At the ML-r2SCAN+rVV10 level, N$_6$H$_2$Cl$_3$OGd (C2/c, monoclinic) shows a predicted smallest direct gap of 3.75 eV.
According to ML-r2SCAN+U, Sr$_3$ScCrO$_6$ (R-3c, rhombohedral) has a predicted smallest direct gap of 3.39 eV.
According to ML-r2SCAN meta-GGA, Al15BN16 (P3m1) has a predicted smallest direct gap of 4.19 eV.
According to ML-HSE06 hybrid DFT, Co$_2$LuSnO$_6$ (R3, rhombohedral) has a predicted smallest direct gap of 3.87 eV.